Machine-learning estimates, not calculations

estimated r2SCAN run on 3C-silicon carbide, Ca hopping between interstitial positions, +2 charge state finished: migration barrier = 2.21 eV
ML-estimated r2SCAN run on orthorhombic yttrium trifluoride, F-vacancy-assisted migration of F-site N, +1 charge state finished: migration barrier = 0.82 eV
ML-estimated r2SCAN run on rhombohedral yttrium oxyfluoride, Sb hopping between interstitial positions, +1 charge state finished: migration barrier = 1.42 eV
ML-predicted HSE06 run on tetragonal STO, Ni hopping between interstitial positions, +3 charge state finished: migration barrier = 2.02 eV
ML-estimated r2SCAN run on ordered zinc-blende Si0.5Ge0.5, Al hopping between interstitial positions, +3 charge state finished: migration barrier = 0.92 eV
estimated r2SCAN run on α-quartz silicon dioxide, Lu hopping between interstitial positions, +1 charge state finished: migration barrier = 0.71 eV
surrogate HSE06 run on Al2O3 (R-3c), Sb migration by the interstitial mechanism, corundum, charge +3 finished: migration barrier = 2.98 eV
ML-estimated HSE06 run on diamond-cubic silicon, Si-vacancy-assisted migration of Si-site Sb, +2 charge state finished: migration barrier = 1.97 eV
ML-estimated r2SCAN run on LiTaO3 (R3c), Ga migration by the interstitial mechanism, rhombohedral, charge +1 finished: migration barrier = 1.02 eV
ML-predicted HSE06 run on zinc-blende indium(III) phosphide, Ag hopping between interstitial positions, +2 charge state finished: migration barrier = 0.71 eV
ML-predicted r2SCAN run on β-silicon nitride, N-vacancy-assisted migration of N-site C, +2 charge state finished: migration barrier = 4.08 eV
ML-r2SCAN run on zinc-blende boron arsenide, La hopping between interstitial positions, +3 charge state finished: migration barrier = 2.37 eV
ML-HSE06 run on rock-salt magnesia, Ag hopping between interstitial positions, neutral finished: migration barrier = 0.4 eV
ML-estimated r2SCAN run on rutile titania, Mn hopping between interstitial positions, +2 charge state finished: migration barrier = 0.76 eV